Machine-learning estimates, not calculations

- R-3m RbLaSe2(10-14) on P41212 TeO2(101): ML-predicted r²SCAN+rVV10 work of separation 0.7 J/m²
- cubic PbS(110) with a hexagonal NbSe2(0001) overlayer: ML-predicted r²SCAN+rVV10 (remark: this method failed a lab check: work of separation) work of separation 0.51 J/m²
- trigonal HfSe2(0001) with a rhombohedral HgIn(01-12) overlayer: ML-predicted r²SCAN+rVV10 (remark: this method failed a lab check: work of separation) work of separation 0.44 J/m²
- Pm-3m NdHg(100) on Fm-3m Al(111): ML-predicted r²SCAN+rVV10 work of separation 2.08 J/m²
- cubic Si(110) with a hexagonal CuS(0001) overlayer: ML-predicted r²SCAN+rVV10 (remark: this method failed a lab check: work of separation) work of separation 1.56 J/m²
- rhombohedral KErTe2(10-14) with an orthorhombic PtO2(010) overlayer: ML-predicted r²SCAN+rVV10 work of separation 1.82 J/m²
- cubic ZnS(100) with a cubic YbHg(110) overlayer: ML-predicted r²SCAN+rVV10 (remark: this method failed a lab check: work of separation) work of separation 1.69 J/m²
- tetragonal MnAl(001) with a cubic VN(100) overlayer: ML-predicted r²SCAN+rVV10 work of separation 4.14 J/m²
- tetragonal BiOBr(001) with a hexagonal YGa2(10-11) overlayer: ML-predicted r²SCAN+rVV10 (remark: this method failed a lab check: work of separation) work of separation 0.51 J/m²
- monoclinic TaSe3(10-2) with an orthorhombic ScSi(010) overlayer: ML-predicted r²SCAN+rVV10 work of separation 1.64 J/m²
- cubic TiN(100) with a tetragonal WB(112) overlayer: ML-predicted r²SCAN+rVV10 work of separation 2.61 J/m²
- cubic TiIr3(100) with a hexagonal ScB2(0001) overlayer: ML-predicted r²SCAN+rVV10 work of separation 6.16 J/m²
- cubic AlAs(110) with a tetragonal SrWO4(001) overlayer: ML-predicted r²SCAN+rVV10 work of separation 0.75 J/m²
- tetragonal RuIn3(101) with a cubic Li2Se(110) overlayer: ML-predicted r²SCAN+rVV10 work of separation 0.79 J/m²
- I4/mmm NbPd3(112) on Pm-3m YbHg(110): ML-predicted r²SCAN+rVV10 work of separation 2.88 J/m²
- Pm-3m SrHg(100) on P42/nmc HfO2(100): ML-predicted r²SCAN+rVV10 (remark: this method failed a lab check: work of separation) work of separation 1.19 J/m²